Surrogate-model predictions

Task: estimate the surrogate r2SCAN+rVV10 result for an orthorhombic Co₂Si(100)/tetragonal TeO₂(110) junction (remark: this method failed a lab check: work of separation).
Answer: W_sep 1.94 J/m2

Q: What does surrogate r2SCAN+rVV10 give for a cubic ScSe(100)/tetragonal Cr₅B₃(001) junction?
A: The W_sep is 2.85 J/m2.

Q: What does surrogate r2SCAN+rVV10 give for a cubic PrHg(111)/cubic ScPt(111) junction?
A: The W_sep is 2.66 J/m2.

Q: What does surrogate r2SCAN+rVV10 give for Pm-3n Nb3Ge(110) on Im-3m W(110)?
A: The W_sep is 4.85 J/m2.

Q: What does surrogate r2SCAN+rVV10 give for a cubic InAs(111)A/rhombohedral Bi₂Te₂S(0001) junction?
A: The W_sep is 0.35 J/m2.

Task: estimate the surrogate r2SCAN+rVV10 result for an orthorhombic RuB₂(001)/tetragonal LaSF(001) junction (remark: this method failed a lab check: work of separation).
Answer: W_sep 1.5 J/m2

Q: What does surrogate r2SCAN+rVV10 give for P42/n Nb3Si(100) on Pnma HfSi(210)?
A: The W_sep is 3.67 J/m2.

Task: estimate the surrogate r2SCAN+rVV10 result for Pm-3n Nb3Te(100) on C2/m TaSb2(10-1).
Answer: W_sep 2.28 J/m2

Q: What does surrogate r2SCAN+rVV10 give for a cubic ZrIr₃(100)/tetragonal K₂UO₄(001) junction (remark: this method failed a lab check: work of separation)?
A: The W_sep is 0.92 J/m2.

Q: What does surrogate r2SCAN+rVV10 give for a tetragonal ZrS(001)/hexagonal Nb₃Te₄(10-10) junction?
A: The W_sep is 1.15 J/m2.

Q: What does surrogate r2SCAN+rVV10 give for a monoclinic MgWO₄(010)/rhombohedral TlSbTe₂(0001) junction?
A: The W_sep is 0.22 J/m2.

Task: estimate the surrogate r2SCAN+rVV10 result for a cubic TiN(100)/cubic TmN(100) junction (remark: this method failed a lab check: work of separation).
Answer: W_sep 1.34 J/m2

Task: estimate the surrogate r2SCAN+rVV10 result for a tetragonal FeNi(001)/hexagonal YCu₅(0001) junction.
Answer: W_sep 3.28 J/m2

Task: estimate the surrogate r2SCAN+rVV10 result for a hexagonal GaS(0001)/tetragonal ZnF₂(100) junction.
Answer: W_sep 0.31 J/m2

Q: What does surrogate r2SCAN+rVV10 give for an orthorhombic AgCuS(010)/rhombohedral RbNdS₂(10-11) junction?
A: The W_sep is 0.51 J/m2.

Task: estimate the surrogate r2SCAN+rVV10 result for a cubic Au(110)/cubic ZrRu(111) junction.
Answer: W_sep 3.68 J/m2

Task: estimate the surrogate r2SCAN+rVV10 result for an orthorhombic NiSb₂(101)/cubic ScPtSb(110) junction (remark: this method failed a lab check: work of separation).
Answer: W_sep 1.5 J/m2

Task: estimate the surrogate r2SCAN+rVV10 result for a hexagonal VP(10-10)/cubic TiW(110) [bcc (110)] junction.
Answer: W_sep 3.92 J/m2

Q: What does surrogate r2SCAN+rVV10 give for Pm-3m FeRh(100) on I-4 ZnGa2Te4(100) (remark: this method failed a lab check: work of separation)?
A: The W_sep is 1.48 J/m2.

Q: What does surrogate r2SCAN+rVV10 give for P3121 GaAsO4(0001) on R-3 La4Ti3O12(0001)?
A: The W_sep is 1.97 J/m2.

Q: What does surrogate r2SCAN+rVV10 give for an orthorhombic Pt₂Ge₃(100)/tetragonal SnO₂(100) junction (remark: this method failed a lab check: work of separation)?
A: The W_sep is 1.36 J/m2.

Q: What does surrogate r2SCAN+rVV10 give for a cubic ScAs(100)/rhombohedral SnSb₂Te₄(0001) junction (remark: this method failed a lab check: work of separation)?
A: The W_sep is 0.46 J/m2.

Task: estimate the surrogate r2SCAN+rVV10 result for I-4 Cu2ZnSnS4(100) on Pm-3m TlCl(100).
Answer: W_sep 0.24 J/m2

Task: estimate the surrogate r2SCAN+rVV10 result for a hexagonal AlN(10-10)/tetragonal Ag₂BaGeS₄(100) junction.
Answer: W_sep 0.68 J/m2